# Learned estimates of DFT results for real and hypothetical materials

compound  symmetry  case  functional  remark  result
Tl(0001) on In2O3(01−12) (corundum type)  -  -  ML-r2SCAN+rVV10 with HSE06 band edges  -  electron barrier -0.17 eV
NiRhCuSn  F-43m  neutral Cu vacancy, Cu-rich  ML-r²SCAN  -  defect formation energy 0.24 eV
SiO2/HfO2 (amorphous, oxide dipole layer with Ba/Th = 50/50)  -  -  ML-r²SCAN  a learned potential made the glass; this method failed a lab check; the HfO2 is largely crystalline  threshold shift -0.938 V
Ag4TiTe4  I-42m  -  ML-r²SCAN  -  shear modulus 11.9 GPa